Surrogate-model predictions

{"compound": "Fd-3m YNi2(110) on top of Pm-3m BaNbO3(111)", "method": "ML-r2SCAN+rVV10", "work per unit area to separate the interface into two free surfaces [J m-2]": 2.84}
{"compound": "P4_2/mnm IrO2(100) on top of P6_3/mmc MoTe2(0001)", "method": "ML-r2SCAN+rVV10", "remark": "this method failed a lab check: work of separation", "work per unit area to separate the interface into two free surfaces [J m-2]": 0.48}
{"compound": "Pnma Ru4Si3(001) on Cmcm MgTi2O5(110)", "method": "ML-r2SCAN+rVV10", "remark": "this method failed a lab check: work of separation", "work per unit area to separate the interface into two free surfaces [J m-2]": 1.25}
{"compound": "Im-3m Fe(100) on I4/mcm KInTe2(100)", "method": "ML-r2SCAN+rVV10", "remark": "this method failed a lab check: work of separation", "work per unit area to separate the interface into two free surfaces [J m-2]": 1.51}
{"compound": "Pm-3m TbMg(100) on top of P-31c Ti6O(0001)", "method": "ML-r2SCAN+rVV10", "work per unit area to separate the interface into two free surfaces [J m-2]": 2.97}
{"compound": "Pm-3m MgAg(100) on top of P4/mmm CoPt(100)", "method": "ML-r2SCAN+rVV10", "work per unit area to separate the interface into two free surfaces [J m-2]": 3.39}
{"compound": "Fm-3m La(110) on top of Pm-3n W(100)", "method": "ML-r2SCAN+rVV10", "work per unit area to separate the interface into two free surfaces [J m-2]": 3.69}
{"compound": "Fm-3m CoSi2(111) on top of P-3m1 Sc2C(0001)", "method": "ML-r2SCAN+rVV10", "work per unit area to separate the interface into two free surfaces [J m-2]": 3.36}
{"compound": "Pm-3m TiRu(100) on top of Pnma Ir3Si4(100)", "method": "ML-r2SCAN+rVV10", "work per unit area to separate the interface into two free surfaces [J m-2]": 5.22}
{"compound": "Im-3m Fe(100) on top of I4_1md NbAs(001)", "method": "ML-r2SCAN+rVV10", "work per unit area to separate the interface into two free surfaces [J m-2]": 4.2}
{"compound": "Pm-3m PdCu3(110) on top of Cmcm TiSi2(010)", "method": "ML-r2SCAN+rVV10", "work per unit area to separate the interface into two free surfaces [J m-2]": 3.96}
{"compound": "Cmcm NiB(110) on top of Fm-3m PtIn2(111)", "method": "ML-r2SCAN+rVV10", "work per unit area to separate the interface into two free surfaces [J m-2]": 2.34}
{"compound": "P6_3/mmc MoSe2(0001) on top of P2_12_12_1 BaSiO3(001)", "method": "ML-r2SCAN+rVV10", "work per unit area to separate the interface into two free surfaces [J m-2]": 0.33}
{"compound": "Pm-3m HoHg(110) on top of Fm-3m TbTe(100)", "method": "ML-r2SCAN+rVV10", "work per unit area to separate the interface into two free surfaces [J m-2]": 1.35}
{"compound": "I4/mmm Ba2ZnN2(001) on top of I-4 Cu2ZnGeTe4(001)", "method": "ML-r2SCAN+rVV10", "work per unit area to separate the interface into two free surfaces [J m-2]": 1.54}
{"compound": "Ag(111) in contact with MgB2(10−11) (aluminium diboride structure)", "method": "ML-r2SCAN+rVV10", "remark": "this method has passed no lab check, and failed one on pairs that react", "reversible work per unit area to separate the interface into two free surfaces [J m-2]": 1.9}
{"compound": "P6/mmm YCu5(10-10) on top of P-3m1 SnS2(0001)", "method": "ML-r2SCAN+rVV10", "remark": "this method failed a lab check: work of separation", "work per unit area to separate the interface into two free surfaces [J m-2]": 2.58}
{"compound": "Pm-3n Mo3Si(100) on top of Fm-3m Pt(111)", "method": "ML-r2SCAN+rVV10", "work per unit area to separate the interface into two free surfaces [J m-2]": 4.85}
{"compound": "Fm-3m Rh(111) on top of Fddd TiSi2(111)", "method": "ML-r2SCAN+rVV10", "work per unit area to separate the interface into two free surfaces [J m-2]": 4.55}
{"compound": "I222 Ag2BaSnSe4(010) on top of P6_3/mmc Mg3BN3(10-10)", "method": "ML-r2SCAN+rVV10", "work per unit area to separate the interface into two free surfaces [J m-2]": 0.63}
{"compound": "Fm-3m GdSb(100) on top of Imm2 Cu2GeTe3(010)", "method": "ML-r2SCAN+rVV10", "work per unit area to separate the interface into two free surfaces [J m-2]": 0.76}
{"compound": "Fm-3m Co2MnGa(111) on top of P6_3/mmc Na3Sb(10-10)", "method": "ML-r2SCAN+rVV10", "remark": "this method failed a lab check: work of separation", "work per unit area to separate the interface into two free surfaces [J m-2]": 1.33}
{"compound": "Cmcm NiB(010) on top of Pmmn CuTe(001)", "method": "ML-r2SCAN+rVV10", "work per unit area to separate the interface into two free surfaces [J m-2]": 0.76}
{"compound": "P6_3/mmc Zr2InN(0001) on top of I-42d AgGaTe2(103)", "method": "ML-r2SCAN+rVV10", "remark": "this method failed a lab check: work of separation", "work per unit area to separate the interface into two free surfaces [J m-2]": 2.53}